# Approximate values from a learned model for possibly hypothetical materials (not first-principles results)

ML-r2SCAN+rVV10 with HSE06 band edges run on PdS2 monolayer contacted by RhTe2 (remark: this method failed a lab check) finished: barrier height Φ_Bn = 0.96 eV
ML-r2SCAN on a learned potential's paths run on Mg2Zr6N9 (P-62m), Va_N migration, path: the easiest finished: migration energy = 2.08 eV
ML-PBEsol+U run on NbAsO4 (P21) finished: optical permittivity ε_opt = 4.89
ML-r2SCAN+rVV10 run on P63/mmc Lu(10-10) on P21/m Nb2Se3(10-1) (remark: this method failed a lab check) finished: ideal work of separation (W_sep) = 2.26 J/m^2
ML-RPBE run on BaPd2Au4 (P4/mmm), (103) surface finished: RPBE ΔE_ads(*N) = 1.63 eV
ML-r2SCAN with HSE06's shift run on a-(Al2O3)0.298(BaO)0.582(La2O3)0.121 (remark: a learned potential made the glass; this method failed a lab check) finished: estimated E_Tauc = 4.99 eV
ML-r2SCAN+rVV10 run on RbCr5Se8 (C2/m), (021) surface, from the bulk band edges finished: VBM depth below vacuum = 4.55 eV
ML-r2SCAN+U+rVV10 run on KIrCl6 (Cm) finished: effective hole mass = 4.9 m_0
ML-r2SCAN+rVV10 with HSE06 band edges run on P-3m1 Cs2PtC2(11-20) on Ia-3 In2O3(100) finished: valence band offset ΔE_v (positive if lower in In2O3) = 2.85 eV
ML-r2SCAN run on Bi2O2(SeO4) (Ccce), at 300 K finished: k_L (no isotope scattering) = 1.55 W/m·K
ML-r2SCAN+U run on SrCu4TiO(PO4)4 (P4212) finished: shear modulus = 45.4 GPa
ML-r2SCAN run on film of TiY on HfSiO4 (remark: a learned potential made the glass; this method failed a lab check) finished: effective work function of the metal on the dielectric = 3.68 eV